Estimated by a model fitted to DFT

{"formula": "body-centered cubic Ta(110) deposited on rhombohedral KErS2(10-14)", "xc": "ML-predicted r2SCAN+rVV10", "remark": "this method failed a lab check: work of separation", "work of separation W_sep [J m-2]": 1.48}
{"formula": "α-Tl(10-11) deposited on hexagonal LaCu2(10-11)", "xc": "ML-predicted r2SCAN+rVV10", "work of separation W_sep [J m-2]": 1.5}
{"formula": "cubic TmAu(100) deposited on rhombohedral Ca2PI(10-14)", "xc": "ML-predicted r2SCAN+rVV10", "remark": "this method failed a lab check: work of separation", "work of separation W_sep [J m-2]": 1.21}
{"formula": "tetragonal MoB(001) deposited on hexagonal WB2(0001)", "xc": "ML-predicted r2SCAN+rVV10", "work of separation W_sep [J m-2]": 5.99}
{"formula": "fcc Cu(111) deposited on bcc Cr(110)", "xc": "ML-predicted r2SCAN+rVV10", "work of separation W_sep [J m-2]": 3.78}
{"formula": "Mg(0001)/BaF2(110) interface", "xc": "ML-predicted r2SCAN+rVV10", "remark": "this method failed a lab check: a work of adhesion's change between two substrates", "work of separation W_sep [J m-2]": 0.35}
{"formula": "NiAs-type RhTe(10-10) deposited on CdI2-type PdTe2(0001)", "xc": "ML-predicted r2SCAN+rVV10", "work of separation W_sep [J m-2]": 0.48}
{"formula": "ε-GaSe(0001) deposited on tetragonal Na2HgO2(001)", "xc": "ML-predicted r2SCAN+rVV10", "work of separation W_sep [J m-2]": 0.24}
{"formula": "orthorhombic Ru5Si3(110) deposited on cubic ZrRh3(110)", "xc": "ML-predicted r2SCAN+rVV10", "work of separation W_sep [J m-2]": 5.05}
{"formula": "cubic KBr(100) deposited on cubic In2O3(100)", "xc": "ML-predicted r2SCAN+rVV10", "work of separation W_sep [J m-2]": 0.92}
{"formula": "cubic HfN(100) deposited on hexagonal CrSi2(10-10)", "xc": "ML-predicted r2SCAN+rVV10", "remark": "this method failed a lab check: work of separation", "work of separation W_sep [J m-2]": 3.1}
{"formula": "hexagonal MoC(10-10) deposited on tetragonal Rb2HgO2(001)", "xc": "ML-predicted r2SCAN+rVV10", "remark": "this method failed a lab check: work of separation", "work of separation W_sep [J m-2]": 0.43}
{"formula": "full-Heusler Co2FeAl(110) deposited on tetragonal Ir3Si(110)", "xc": "ML-predicted r2SCAN+rVV10", "work of separation W_sep [J m-2]": 4.92}
{"formula": "Al(001)/IrO2(101) interface", "xc": "ML-predicted r2SCAN+rVV10", "remark": "this method has passed no lab check, and failed one on pairs that react", "work of separation W_sep [J m-2]": 4.76}
{"formula": "cubic Sr3SnO(100) deposited on NaCl-type TbAs(100)", "xc": "ML-predicted r2SCAN+rVV10", "work of separation W_sep [J m-2]": 1.2}
{"formula": "Pnma Ir2Si(001) on P4/mmm TaRu(101)", "xc": "ML-predicted r2SCAN+rVV10", "work of separation W_sep [J m-2]": 4.76}
{"formula": "P63/mmc SrCuAs(10-10) on R-3m KSmS2(10-14)", "xc": "ML-predicted r2SCAN+rVV10", "work of separation W_sep [J m-2]": 0.94}
{"formula": "hexagonal Sr3GaN3(0001) deposited on trigonal Ag2BaS2(0001)", "xc": "ML-predicted r2SCAN+rVV10", "work of separation W_sep [J m-2]": 1.41}
{"formula": "Cmcm Hf3AlN(010) on P42/nmc ZrO2(100)", "xc": "ML-predicted r2SCAN+rVV10", "remark": "this method failed a lab check: work of separation", "work of separation W_sep [J m-2]": 2.28}
{"formula": "tetragonal Sr2TiO4(001) deposited on cubic ZnAl2O4(100)", "xc": "ML-predicted r2SCAN+rVV10", "work of separation W_sep [J m-2]": 2.04}
{"formula": "face-centered cubic Rh(111) deposited on monoclinic Nb6C5(11-1)", "xc": "ML-predicted r2SCAN+rVV10", "work of separation W_sep [J m-2]": 4.19}
{"formula": "fcc Cu(111) deposited on tetragonal AgAlSe2(101)", "xc": "ML-predicted r2SCAN+rVV10", "remark": "this method failed a lab check: work of separation", "work of separation W_sep [J m-2]": 1.38}
{"formula": "P-3m1 Sc2C(0001) on P4/mbm V3B2(110)", "xc": "ML-predicted r2SCAN+rVV10", "work of separation W_sep [J m-2]": 3.9}
{"formula": "bct In(110) deposited on TiAl3-type NbGa3(101)", "xc": "ML-predicted r2SCAN+rVV10", "work of separation W_sep [J m-2]": 2.01}
{"formula": "cubic YIr2(110) deposited on t-ZrO2(100)", "xc": "ML-predicted r2SCAN+rVV10", "remark": "this method failed a lab check: work of separation", "work of separation W_sep [J m-2]": 2.08}
{"formula": "cubic TaN(100) deposited on cubic LaRh2(110)", "xc": "ML-predicted r2SCAN+rVV10", "work of separation W_sep [J m-2]": 2.84}
{"formula": "cubic ErSb(100) deposited on rhombohedral GeSb2Te4(0001)", "xc": "ML-predicted r2SCAN+rVV10", "remark": "this method failed a lab check: work of separation", "work of separation W_sep [J m-2]": 0.43}
{"formula": "cubic La(111) deposited on trigonal CaMg2Bi2(0001)", "xc": "ML-predicted r2SCAN+rVV10", "remark": "this method failed a lab check: work of separation", "work of separation W_sep [J m-2]": 1.46}
{"formula": "body-centered cubic Li(100) deposited on hexagonal CaAgAs(10-10)", "xc": "ML-predicted r2SCAN+rVV10", "remark": "this method failed a lab check: work of separation", "work of separation W_sep [J m-2]": 1.73}
{"formula": "rhombohedral Ni3C(01-12) deposited on hexagonal Zr(0001)", "xc": "ML-predicted r2SCAN+rVV10", "work of separation W_sep [J m-2]": 4.61}
{"formula": "tetragonal TaTe4(110) deposited on cubic NiAl(110)", "xc": "ML-predicted r2SCAN+rVV10", "work of separation W_sep [J m-2]": 0.97}
{"formula": "NaCl-type TbAs(100) deposited on cubic BaSnO3(100)", "xc": "ML-predicted r2SCAN+rVV10", "remark": "this method failed a lab check: work of separation", "work of separation W_sep [J m-2]": 2.39}